{"compound": "Sr6HfO8", "space_group": "Fm-3m", "system": "at 300 K", "method": "ML-DFT (r2SCAN)", "percentage contribution of tunneling to thermal conductivity": 7}
{"compound": "ZnSb₂Se₄", "space_group": "No. 63", "method": "ML-DFT (r2SCAN)", "electronic band gap at the r2SCAN level without SOC [eV]": 0.4}